Values estimated by a neural network for materials that may not exist (not calculations):

1. VP4 on GaSb(110): ML-r2SCAN interface energy 0.96 J/m²